crystal, space group, system, theory, surface formation energy [J/m2]
KNi(SO4)2, "P-3, #147", (10-10) surface, ML-r2SCAN+U, 0.37